Estimates from a network trained on simulations for materials that may not exist

When RhTeS2 in R-3m, #166 is calculated with ML-r2SCAN, the predicted band gap E_g is 0.00 eV.